Machine-learning estimates for materials that may not exist (not first-principles results)

hafnium oxide with a Pd<sub>3</sub>Be metal gate | ML-r²SCAN (remark: a learned potential made the glass) | work per unit area to separate the interface without relaxation: 1.67 J m⁻²
silica with an AlW metal gate | ML-r²SCAN (remark: a learned potential made the glass) | work per unit area to separate the interface without relaxation: 0.78 J m⁻²
zirconia with a crystalline Cr<sub>3</sub>Nb metal gate | ML-r²SCAN (remark: a learned potential made the glass) | work per unit area to separate the interface without relaxation: 3.52 J m⁻²
zirconia with a CrSr metal gate, interfacial oxygen 2 nm⁻² | ML-r²SCAN (remark: a learned potential made the glass) | work per unit area to separate the interface without relaxation: 3.17 J m⁻²
zirconia with a Sc<sub>3</sub>Pt metal gate | ML-r²SCAN (remark: a learned potential made the glass) | work per unit area to separate the interface without relaxation: 4.42 J m⁻²
RuW on amorphous HfO2 with 7 O/nm² between them | ML-r²SCAN (remark: a learned potential made the glass) | work per unit area to separate the interface without relaxation: 2.48 J m⁻²
hafnium oxide with a HfSn metal gate, interfacial oxygen 4.5 nm⁻² | ML-r²SCAN (remark: a learned potential made the glass) | work per unit area to separate the interface without relaxation: 3.34 J m⁻²
alumina with a crystalline MoAl metal gate | ML-r²SCAN (remark: a learned potential made the glass) | work per unit area to separate the interface without relaxation: 1.91 J m⁻²
alumina with a RhCa metal gate | ML-r²SCAN (remark: a learned potential made the glass) | work per unit area to separate the interface without relaxation: 2.16 J m⁻²
alumina with a crystalline TaRe metal gate, interfacial oxygen 4.5 nm⁻² | ML-r²SCAN (remark: a learned potential made the glass) | work per unit area to separate the interface without relaxation: 2.27 J m⁻²
hafnium silicate with a Cd<sub>3</sub>Si metal gate | ML-r²SCAN (remark: a learned potential made the glass) | work per unit area to separate the interface without relaxation: 0.49 J m⁻²
Ti3In on amorphous HfO2 | ML-r²SCAN (remark: a learned potential made the glass) | work per unit area to separate the interface without relaxation: 2.86 J m⁻²
hafnium oxide with a crystalline Ag<sub>3</sub>Mo metal gate | ML-r²SCAN (remark: a learned potential made the glass) | work per unit area to separate the interface without relaxation: 1.20 J m⁻²
zirconia with a largely disordered Sc<sub>3</sub>Hf metal gate, interfacial oxygen 4.5 nm⁻² | ML-r²SCAN (remark: a learned potential made the glass) | work per unit area to separate the interface without relaxation: 4.73 J m⁻²
hafnium oxide with a crystalline WTl metal gate, interfacial oxygen 7 nm⁻² | ML-r²SCAN (remark: a learned potential made the glass) | work per unit area to separate the interface without relaxation: 2.15 J m⁻²
hafnium oxide with a Bi<sub>3</sub>Ta metal gate | ML-r²SCAN (remark: a learned potential made the glass) | work per unit area to separate the interface without relaxation: 0.26 J m⁻²
hafnium oxide with a Mg<sub>3</sub>Re metal gate, interfacial oxygen 4.5 nm⁻² | ML-r²SCAN (remark: a learned potential made the glass) | work per unit area to separate the interface without relaxation: 3.12 J m⁻²
zirconia with a largely disordered HfPt metal gate | ML-r²SCAN (remark: a learned potential made the glass) | work per unit area to separate the interface without relaxation: 4.46 J m⁻²
hafnium silicate with a largely disordered lanthanum metal gate, interfacial oxygen 4.5 nm⁻² | ML-r²SCAN (remark: a learned potential made the glass) | work per unit area to separate the interface without relaxation: 3.05 J m⁻²
alumina with a BeMg metal gate | ML-r²SCAN (remark: a learned potential made the glass) | work per unit area to separate the interface without relaxation: 1.87 J m⁻²
zirconia with a Ta<sub>3</sub>Ti metal gate, interfacial oxygen 7 nm⁻² | ML-r²SCAN (remark: a learned potential made the glass) | work per unit area to separate the interface without relaxation: 3.11 J m⁻²
hafnium silicate with a crystalline Ti<sub>3</sub>MoN<sub>4</sub> metal gate, interfacial oxygen 2 nm⁻² | ML-r²SCAN (remark: a learned potential made the glass) | work per unit area to separate the interface without relaxation: 2.08 J m⁻²
zirconia with an OsV metal gate | ML-r²SCAN (remark: a learned potential made the glass) | work per unit area to separate the interface without relaxation: 3.27 J m⁻²
hafnium silicate with a Mo<sub>3</sub>Ru metal gate | ML-r²SCAN (remark: a learned potential made the glass) | work per unit area to separate the interface without relaxation: 1.70 J m⁻²